Compound	Symmetry	System	Functional	Remark	Result
amorphous Ge44Sb6Se35Te15	-	-	an ML model of a learned potential	-	density 4.95 g/cm³
LaPd	Pm3̄m	(211)-oriented surface	ML-r2SCAN meta-GGA	-	work function 2.67 eV
Er₂Pt/AlGaN₂ (0001̄) metal-semiconductor junction	-	-	ML-r2SCAN meta-GGA	-	interface energy -0.04 J/m²
HfSc	Pnma	-	ML-r2SCAN meta-GGA	-	plasma frequency 2.81 eV
CsF₆GeNa	Pbcn	-	ML-r2SCAN meta-GGA	-	mean electron mass 0.62 electron masses
Al₆Cu₂Ge₆O₂₇V₂	P2₁/c	germanium-site nickel, in the growth that favours it most	ML-r2SCAN with HSE06 band edges	further charges may be stable	formation energy with Fermi level in mid gap 0.98 eV
B₆As (boron subarsenide)	Cmcm	(001)-oriented surface, from the bulk band edges	ML-HSE06 hybrid DFT	-	ionization potential 6.65 eV
InAs₁₋ₓPₓ (x = 0.125)/InₓGa₁₋ₓAs (x = 0.4375) interface, pseudomorphic on InP(001)	-	-	ML-HSE06+SOC	this method failed a lab check	electron barrier from the first layer into the second 0.12 eV